# ML estimates for real and hypothetical materials (not first-principles results)

Calculations on the Zn(10-10)/monolayer Bi2Se3 junction with ML-r2SCAN+rVV10 with HSE06 band edges (remark: this method failed a lab check) yield an n-type Schottky barrier height of -0.78 eV.

With ML-DFT (r2SCAN), we obtain for orthorhombic Cs4TiSiAs4 (space group I222) (temperature: 300 K) a lattice contribution to thermal conductivity in the isotopically pure limit of 0.64 W/mK.

Calculations on amorphous SiO2/HfO2 with a mixed-oxide dipole layer (75% Lu, 25% Sn) with ML-DFT (r2SCAN) (remark: a learned potential made the glass; this method failed a lab check; the HfO2 is largely crystalline) yield a Vth change of -0.201 V.

Calculations on monoclinic Be2ZnGaTeSe3 (space group P2/c) with ML-r2SCAN+rVV10 yield a mean κ_lat at 300 K with no phonon–isotope scattering (r2SCAN phonon BTE) of 10.1 W/mK.